Crystal	Space group	Functional	m_h* [m₀]
Ta₃Nb₂Ag₅O₁₅	R3c, #161	ML-r²SCAN	4.3